Estimates from a network trained on simulations for materials that may not exist (not calculations):

According to ML-r²SCAN with HSE06 band edges, the AlN(10-10)/MgRh interface (remark: this method failed a lab check) has an n-type barrier height of 3.0 eV. According to ML-r²SCAN with HSE06 band edges, PdSb on InAlAs2(110) (remark: this method failed a lab check) has an n-type barrier height of 0.7 eV. According to ML-r²SCAN with HSE06 band edges, Re on Si(111), with segregated W (remark: this method failed a lab check) has an n-type barrier height of 0.6 eV. According to ML-r²SCAN with HSE06 band edges, the CdS(0001)/GdSi interface (remark: this method failed a lab check; 4f levels left out) has an n-type barrier height of -0.3 eV. According to ML-r²SCAN with HSE06 band edges, the diamond(100)/IrGe interface (remark: this method failed a lab check) has an n-type barrier height of 4.8 eV. According to ML-r²SCAN with HSE06 band edges, the H-terminated diamond(100)/Ti3Cu4 interface (remark: this method failed a lab check) has an n-type barrier height of 4.7 eV. According to ML-r²SCAN with HSE06 band edges, the 3C-SiC(100)/LaRu2 interface (remark: this method failed a lab check) has an n-type barrier height of 0.5 eV. At the ML-r²SCAN with HSE06 band edges level, the Ge(111)/CuAl2 interface (remark: this method failed a lab check) shows an n-type barrier height of 0.6 eV. At the ML-r²SCAN with HSE06 band edges level, the α-Ga2O3(11-20)/WN interface (remark: this method failed a lab check) shows an n-type barrier height of 0.5 eV. At the ML-r²SCAN with HSE06 band edges level, the 4H-SiC(000-1)/TaGe2 interface (remark: this method failed a lab check) shows an n-type barrier height of 1.8 eV. At the ML-r²SCAN with HSE06 band edges level, LaZn on Si(001), with segregated F (remark: this method failed a lab check) shows an n-type barrier height of 0.2 eV. According to ML-r²SCAN with HSE06 band edges, Pt2Ge on c-BN(001) (remark: this method failed a lab check) has an n-type barrier height of 3.3 eV. At the ML-r²SCAN with HSE06 band edges level, the Si(100)/YC2 interface, with B segregation (remark: this method failed a lab check) shows an n-type barrier height of 0.4 eV. According to ML-r²SCAN with HSE06 band edges, the GaN(10-10)/Ti2AlN interface (remark: this method failed a lab check) has an n-type barrier height of 0.6 eV. According to ML-r²SCAN with HSE06 band edges, the Ga2AsP(110)/Ta5B6 interface (remark: this method failed a lab check) has an n-type barrier height of 0.9 eV. According to ML-r²SCAN with HSE06 band edges, the diamond(111)/Ni5Ga3 interface (remark: this method failed a lab check) has an n-type barrier height of 4.3 eV. According to ML-r²SCAN with HSE06 band edges, the 3C-SiC(110)/PtSi interface (remark: this method failed a lab check) has an n-type barrier height of 0.6 eV. At the ML-r²SCAN with HSE06 band edges level, Mg2Cu on ZnS(001) (remark: this method failed a lab check) shows an n-type barrier height of 0.9 eV. According to ML-r²SCAN with HSE06 band edges, the Si(100)/EuSi2 interface, with Ag segregation (remark: this method failed a lab check) has an n-type barrier height of 0.5 eV. At the ML-r²SCAN with HSE06 band edges level, the CdSe(000-1)/WN interface (remark: this method failed a lab check) shows an n-type barrier height of 0.2 eV. According to ML-r²SCAN with HSE06 band edges, the CdTe(110)/RuSb interface (remark: this method failed a lab check) has an n-type barrier height of 0.4 eV. According to ML-r²SCAN with HSE06 band edges, the AlP(001)/Cu3Se2 interface (remark: this method failed a lab check) has an n-type barrier height of 0.9 eV. At the ML-r²SCAN with HSE06 band edges level, the ZnO(10-10)/WNi4 interface (remark: this method failed a lab check) shows an n-type barrier height of 0.0 eV. At the ML-r²SCAN with HSE06 band edges level, the ZnTe(001)/EuSi2 interface (remark: this method failed a lab check) shows an n-type barrier height of 0.9 eV. According to ML-r²SCAN with HSE06 band edges, the Si(100)/LaS interface (remark: this method failed a lab check) has an n-type barrier height of 0.5 eV. According to ML-r²SCAN with HSE06 band edges, the AlGaN2(10-10)/ReSi interface (remark: this method failed a lab check) has an n-type barrier height of 1.4 eV. At the ML-r²SCAN with HSE06 band edges level, the AlN(0001)/YPd3 interface (remark: this method failed a lab check) shows an n-type barrier height of 2.8 eV. According to ML-r²SCAN with HSE06 band edges, the AlGaN2(10-10)/Nb3Ir interface (remark: this method failed a lab check) has an n-type barrier height of 1.7 eV. According to ML-r²SCAN with HSE06 band edges, the AlN(0001)/V2Ga5 interface (remark: this method failed a lab check) has an n-type barrier height of 2.8 eV. According to ML-r²SCAN with HSE06 band edges, the GaN(000-1)/LaSi2 interface (remark: this method failed a lab check) has an n-type barrier height of 0.7 eV. At the ML-r²SCAN with HSE06 band edges level, NbSn2 on GaN(10-10) (remark: this method failed a lab check) shows an n-type barrier height of 0.9 eV. At the ML-r²SCAN with HSE06 band edges level, Zr5Ge3 on InAlAs2(001) (remark: this method failed a lab check) shows an n-type barrier height of 0.5 eV.